Read every value below as a machine-learned estimate of what the stated method would give, not as a calculation or measurement. Some random noise has been added.

As for hafnon, HfSiO4 with As on the Hf sublattice sitting right next to an empty Si lattice site, the complex binding energy (sum of the two neutral formation energies minus that of the neutral pair) with estimated HSE06 comes out at about 4.4 eV.
The estimated HSE06 result for the neutral-pair binding energy of one Cu atom in an interstitial position with an extra Li atom between lattice sites as its nearest neighbour in SiGe, ordered as zinc blende (the real alloy is random) is about 0.75 eV.
Using estimated HSE06, we find that the pair binding energy (energy of the isolated neutral defects minus that of the neutral pair) for an interstitial Mn atom paired with an extra Li atom between lattice sites at nearest-neighbour distance in silicon is about 0.75 eV.
Going by estimated r2SCAN+rVV10, the interfacial work of separation for N-ended ε-TaN-type TaN(11-21) covered first with S impurities at 8.6e14 cm⁻² and then with W(110) (remark: this method has passed no lab check, and failed one on pairs that react) should be about 1.6 J/m².
For interstitial N at the interface of BeAu on Si(111) (remark: an idealized interface), the interfacial segregation energy at the estimated r2SCAN level of theory is -1.3 eV.
Checked the estimated r2SCAN work of separation after relaxation for a film of NiAl(110) on B-ended ZrB2(0001) (aluminium diboride structure) with an amount of N equivalent to 1/2 ML at the interface (remark: not checked against measurements) and got 1.1 J/m2.
At the estimated r2SCAN level, the relaxed separation work (lower of the values for leaving the impurity on the film or on the substrate) for a layer of Cd(0001) on a substrate of FeSi-type CoSi(110) with O at 0.27 monolayer coverage sandwiched between them (remark: not checked against measurements) is 0.9 J/m².
If estimated r2SCAN is used for the P-on-Si substitution where Ni3B (relaxed from COD 8102955) meets SiGe(110) (remark: an idealized interface), the resulting interfacial segregation energy (energy at the preferred interface site, taking the semiconductor interior as zero) is about -0.97 eV.
